Estimates for ideal, clean interfaces

Au(001) on LaGaO3(010) (orthorhombic perovskite structure) / ML-estimated r²SCAN+rVV10 (remark: this method failed a lab check: a work of adhesion's change between two substrates) / W_sep 1.5 J m⁻²
Cmce KO(110)/F-43m AlAs(110) / ML-estimated r²SCAN+rVV10 / W_sep 0.9 J m⁻²